Machine-learning estimates for materials that may not exist (not simulated directly)

According to ML-r2SCAN+rVV10, Ru(TeO4)2 in C2/m has an amorphous limit of the lattice thermal conductivity of 0.99 W m-1 K-1.
At the ML-r2SCAN meta-GGA level, Ge3 Pr1 V1 in No. 107 (remark: probably metallic, and in good metals electrons carry most of the heat) shows an amorphous limit of the lattice thermal conductivity of 0.809 W m-1 K-1.
According to ML-r2SCAN meta-GGA, Ni1 S2 Tl1 in No. 122 (remark: probably metallic, and in good metals electrons carry most of the heat) has an amorphous limit of the lattice thermal conductivity of 0.486 W m-1 K-1.
According to ML-r2SCAN meta-GGA, Y2PdGa6 in I4/m (remark: probably metallic, and in good metals electrons carry most of the heat) has an amorphous limit of the lattice thermal conductivity of 0.757 W m-1 K-1.
At the ML-r2SCAN+rVV10 level, Al6 Bi7 La4 in No. 229 (remark: probably metallic, and in good metals electrons carry most of the heat) shows an amorphous limit of the lattice thermal conductivity of 0.409 W m-1 K-1.
According to ML-r2SCAN meta-GGA, Ba2 Pt2 Zr3 in No. 12 (remark: probably metallic, and in good metals electrons carry most of the heat) has an amorphous limit of the lattice thermal conductivity of 0.399 W m-1 K-1.
At the ML-r2SCAN meta-GGA level, Mg16 Pt7 Zr6 in No. 225 (remark: probably metallic, and in good metals electrons carry most of the heat) shows an amorphous limit of the lattice thermal conductivity of 0.744 W m-1 K-1.
According to ML-r2SCAN meta-GGA, CoSc7 in Fm-3m (remark: probably metallic, and in good metals electrons carry most of the heat) has an amorphous limit of the lattice thermal conductivity of 0.748 W m-1 K-1.
According to ML-r2SCAN+rVV10, Cl3 F2 Ta1 in No. 82 has an amorphous limit of the lattice thermal conductivity of 0.351 W m-1 K-1.
According to ML-r2SCAN meta-GGA, KPd3 in Pmmn (remark: probably metallic, and in good metals electrons carry most of the heat) has an amorphous limit of the lattice thermal conductivity of 0.482 W m-1 K-1.
According to ML-r2SCAN meta-GGA, Be1 Lu1 N1 Y2 in No. 123 (remark: probably metallic, and in good metals electrons carry most of the heat) has an amorphous limit of the lattice thermal conductivity of 0.88 W m-1 K-1.
At the ML-r2SCAN meta-GGA level, Gd1 Mn3 Ru2 Sn1 Ti10 in No. 44 (remark: probably metallic, and in good metals electrons carry most of the heat) shows an amorphous limit of the lattice thermal conductivity of 0.99 W m-1 K-1.
At the ML-r2SCAN meta-GGA level, Sn1 Ti3 Zn2 in No. 65 (remark: probably metallic, and in good metals electrons carry most of the heat) shows an amorphous limit of the lattice thermal conductivity of 1.02 W m-1 K-1.
At the ML-r2SCAN meta-GGA level, B2 Mn1 Ti1 in No. 38 (remark: probably metallic, and in good metals electrons carry most of the heat) shows an amorphous limit of the lattice thermal conductivity of 2.72 W m-1 K-1.
At the ML-r2SCAN+rVV10 level, Nd3InPbSe7 in P63 shows an amorphous limit of the lattice thermal conductivity of 0.446 W m-1 K-1.
According to ML-r2SCAN meta-GGA, F2 La1 P1 in No. 63 has an amorphous limit of the lattice thermal conductivity of 0.84 W m-1 K-1.
According to ML-r2SCAN+rVV10, Au2 Ge1 S4 Sr1 in No. 23 has an amorphous limit of the lattice thermal conductivity of 0.373 W m-1 K-1.
At the ML-r2SCAN+rVV10 level, Al1 Ca1 Ga1 Te4 in No. 125 shows an amorphous limit of the lattice thermal conductivity of 0.399 W m-1 K-1.
At the ML-r2SCAN meta-GGA level, Ir1 Sc1 Y1 Zn1 in No. 216 (remark: probably metallic, and in good metals electrons carry most of the heat) shows an amorphous limit of the lattice thermal conductivity of 0.675 W m-1 K-1.
At the ML-r2SCAN meta-GGA level, Bi1 Ge1 Pt6 Sr2 in No. 166 (remark: probably metallic, and in good metals electrons carry most of the heat) shows an amorphous limit of the lattice thermal conductivity of 0.476 W m-1 K-1.
At the ML-r2SCAN meta-GGA level, Ag1 O8 Ta3 in No. 12 shows an amorphous limit of the lattice thermal conductivity of 1.03 W m-1 K-1.
According to ML-r2SCAN meta-GGA, As3Pd in P4/mmm (remark: probably metallic, and in good metals electrons carry most of the heat) has an amorphous limit of the lattice thermal conductivity of 0.721 W m-1 K-1.
According to ML-r2SCAN meta-GGA, Cr1 Ir5 Mg4 in No. 123 (remark: probably metallic, and in good metals electrons carry most of the heat) has an amorphous limit of the lattice thermal conductivity of 0.94 W m-1 K-1.
According to ML-r2SCAN meta-GGA, Co1 Ir1 Rh1 Ti1 in No. 47 (remark: probably metallic, and in good metals electrons carry most of the heat) has an amorphous limit of the lattice thermal conductivity of 1.15 W m-1 K-1.